# Neural-network predictions for real and hypothetical materials (not calculations)

With ML-HSE06, we obtain for the point defect V_O in triclinic K₄O₄Pb (P1̄) (remark: further charges may be stable) a transition level above valence band (+1/0) of 1.59 eV.

Calculations on the point defect Au_F in rhombohedral BaF₆Si (R3̄m) with ML-r2SCAN with HSE06 band edges (remark: further charges may be stable) yield a transition level above valence band (+1/0) of 3.54 eV.